Approximate values: calculated results with some random noise added.

The approximate r2SCAN+rVV10 functional places the interfacial work of separation for a body-centered tetragonal In(001)/cubic GeTe(100) junction (remark: this method failed a lab check: work of separation) at about 0.50 J/m2.
Applied to a W substitutional on Mo paired with the S vacancy in 2H-molybdenum(IV) sulfide, approximate hybrid DFT (HSE06) gives the acceptor level (0/1-) above E_v as about 0.49 eV.
Based on approximate r2SCAN+rVV10 with HSE06 band edges, the conduction-band offset (RuSi minus AlInP2) for P213 RuSi(110) on P-4m2 AlInP2(112) [zincblende (110)] is estimated at about -0.24 eV.
The entry for tetragonal HfO2(001)/tetragonal Cu2CdGeSe4(001) records the approximate r2SCAN+rVV10 with HSE06 band edges conduction-band offset (HfO2 minus Cu2CdGeSe4) as 0.86 eV.
